Formula, Functional, Interfacial energy [J/m2]
VNi₃ on Ga₂AsSb (110), ML-r2SCAN, 0.76
TaB₂ on ZnTe (110), ML-r2SCAN, 1.41
WC on CdS(0001), ML-r2SCAN, 1.66
Pt₂Si on AlGaAs₂ (001), ML-r2SCAN, 0.69
LuSi on CdSe(000-1), ML-r2SCAN, -1.11
MgAg on ZnO (000-1), ML-r2SCAN, -2.43
"Cr on Si (100), with Sn segregated at the interface", ML-r2SCAN, 1.23
OsB₂ on CdTe (110), ML-r2SCAN, 1.71